Machine-learning estimates, not calculations

rutile TiO2, (C_Ti + H_i) complex by ML-estimated DFT-HSE06 (remark: shallow levels aren't counted) → charge-state transition level (+/0) referenced to the VBM 2.86 eV
bixbyite In2O3 (space group Ia-3, cubic), Cd-on-In substitution next to the vanadium interstitial by surrogate DFT-HSE06 → binding energy of the complex for Cd_In[−] + vanadium_i[3+] -> (Cd_In–vanadium_i)[2+] (positive = bound) 1.74 eV
Ge, (Ga_Ge + Sb_Ge) complex by ML-DFT-HSE06 → binding energy of the complex for Ga_Ge[−] + Sb_Ge[+] -> (Ga_Ge–Sb_Ge)[0] (positive = bound) 0.44 eV
GaN, (F_N + N_i) complex by surrogate DFT-HSE06 (remark: shallow levels aren't counted) → charge-state transition level (+/−) referenced to the VBM 3.08 eV
hexagonal BN, (Ca_B + P_N) complex by estimated DFT-HSE06 (remark: shallow levels aren't counted) → charge-state transition level (4+/3+) referenced to the VBM 0.06 eV
monoclinic ZrO2 (space group P21/c), B on Zr's site next to interstitial H by ML-estimated DFT-HSE06 → binding energy of the complex for Fermi level in the middle of the gap (positive = bound) 1.31 eV
ferroelectric orthorhombic HfO2, (Lu_Hf + Mg_Hf) complex by ML-estimated DFT-HSE06 → binding energy of the complex for neutral defects (positive = bound) 1.04 eV
2H-WSe2, (Ti_W + Na_i) complex by surrogate DFT-HSE06 → binding energy of the complex for Fermi level at the valence band maximum (positive = bound) 0.28 eV
AlAs (space group F-43m), Ge migration by the interstitial mechanism, zinc-blende, charge 0 by estimated DFT-r2SCAN → migration barrier 0.96 eV
argutite (GeO2), (In_Ge + N_O) complex by surrogate DFT-HSE06 → binding energy of the complex for neutral defects (positive = bound) 0.36 eV
C (space group Fd-3m, cubic), (P_C + Sb_C) complex by ML-DFT-HSE06 → binding energy of the complex for P_C[+] + Sb_C[+] -> (P_C–Sb_C)[2+] (positive = bound) -3.35 eV
alpha-Al2O3 (space group R-3c, rhombohedral), (Zn_Al + Na_i) complex by ML-estimated DFT-HSE06 → binding energy of the complex for neutral defects (positive = bound) 7.7 eV
β-Ga2O3 (space group C2/m), Nb on Ga's site next to a vacancy of O by ML-DFT-HSE06 → binding energy of the complex for Fermi level at the host's own trapped hole's level (positive = bound) -1.27 eV
alpha-quartz SiO2 (space group P3221, trigonal), (As_O + B_Si) complex by ML-DFT-HSE06 → binding energy of the complex for As_O[0] + B_Si[−] -> (As_O–B_Si)[−] (positive = bound) 1.04 eV
Si3N4 (space group P63/m), P migration by the interstitial mechanism, β-phase, charge +3 by surrogate DFT-HSE06 → migration barrier 0.9 eV
HfZrO4 (space group Pc), La on Zr's site next to Zr on O's site, an ordered alloy by ML-predicted DFT-HSE06 → binding energy of the complex for La_Zr[0] + Zr_O[6+] -> (La_Zr–Zr_O)[6+] (positive = bound) 1.24 eV